These calculated values have been blurred a little, so none is exact.

Applied to the Y_{Ti}–Va_{O} pair in anatase (titanium dioxide) (remark: Y_Ti–v_O(+1) is lower with its parts further apart), approximate DFT-r2SCAN gives the minimum computed energy of the pair at 4.27 Å relative to the pair at its shortest separation (total charge +1) as about -0.51 eV.
The approximate DFT-r2SCAN minimum computed energy of the pair at 5.68 Å relative to the pair at its shortest separation (total charge +2) for the As_{Ge}–P_{Ge} pair in diamond-cubic germanium (Fd3̄m, No. 227) is -0.43 eV.
Approximate DFT-r2SCAN minimum computed energy of the pair at 3.81 Å relative to the pair at its shortest separation (total charge +1) for Ga on Sn's site next to a vacancy of O in rutile SnO2 (P42/mnm): 0.92 eV.
In approximate DFT-r2SCAN, the minimum computed energy of the pair at 4.51 Å relative to the pair at its shortest separation (total charge 0) associated with the Sn_{Ga}–Zn_{Ga} pair in IGZO (P2/m, No. 10, chemically ordered alloy) is 0.14 eV.
